Machine-learning estimates, not calculations

SiC (space group P63mc), vanadium migration by the interstitial mechanism, 4H, charge -1 by ML-predicted DFT-r2SCAN → migration barrier 2.78 eV
monoclinic HfO2 (space group No. 14), Al-P pair (Al_Hf–P_Hf) by ML-estimated DFT-HSE06 (remark: shallow levels aren't counted) → (2-/4-) charge transition level above the VBM 5.24 eV
h-BN (space group P63/mmc), N on B's site next to a vacancy of N by ML-DFT-HSE06 (remark: shallow levels aren't counted) → (0/-) charge transition level below the CBM 1.58 eV
cubic Sc2O3 (space group No. 206), Ti-H pair (Ti_Sc–H_i) by ML-estimated DFT-HSE06 (remark: shallow levels aren't counted) → (2+/0) charge transition level above the VBM 3.35 eV
monoclinic ZrO2 (space group P21/c), vacancy of O next to a vacancy of Zr by ML-estimated DFT-HSE06 (remark: shallow levels aren't counted) → (2-/3-) charge transition level above the VBM 4.97 eV
wurtzite AlN (space group P63mc), Si on Al's site next to Ta on Al's site by surrogate DFT-HSE06 (remark: shallow levels aren't counted) → acceptor ionization energy (0/-) 4.93 eV
hexagonal La2O3 (space group No. 164), Ca-Si pair (Ca_La–Si_La) by ML-estimated DFT-HSE06 (remark: shallow levels aren't counted) → (2+/+) charge transition level above the VBM 0.64 eV
GaN, P-H pair (P_Ga–H_i) by ML-estimated DFT-HSE06 → Eb for P_Ga^{2+} + H_i^{-} ⇌ (P_Ga-H_i)^{+} (isolated defects minus complex) 1.86 eV
MgO (space group Fm-3m), Li on Mg's site next to P on O's site by surrogate DFT-HSE06 (remark: shallow levels aren't counted) → (4+/2+) charge transition level above the VBM 1.02 eV
rutile TiO2 (space group No. 136), vacancy-mediated As diffusion on the Ti sublattice, 3- charge state by estimated DFT-r2SCAN → migration barrier 1.87 eV
zinc-blende BAs (space group No. 216), interstitial vanadium diffusion, 1+ charge state by ML-predicted DFT-HSE06 → migration barrier 2.48 eV
α-Al2O3, C-I pair (C_Al–I_O) by ML-predicted DFT-HSE06 (remark: shallow levels aren't counted) → (2-/4-) charge transition level above the VBM 6.75 eV
sinoite (Si2N2O), Li-Mn pair (Li_i–Mn_i) by estimated DFT-HSE06 → Eb for Li_i^{+} + Mn_i^{-} ⇌ (Li_i-Mn_i)^{0} (isolated defects minus complex) 1.79 eV
InGaZnO4 (space group No. 10), K-Lu pair (K_Ga–Lu_In), long-range-ordered alloy by estimated DFT-HSE06 → Eb for neutral defects (isolated defects minus complex) 0.2 eV
CuAu-I ordered InGaAs2 (space group P-4m2), Zr on Ga's site next to interstitial Be, an ordered alloy by ML-DFT-HSE06 (remark: shallow levels aren't counted) → (3+/+) charge transition level below the CBM 0.26 eV
β-Ga2O3 (space group No. 12), Sb_i diffusion, 1+ charge state by ML-estimated DFT-r2SCAN → migration barrier 0.62 eV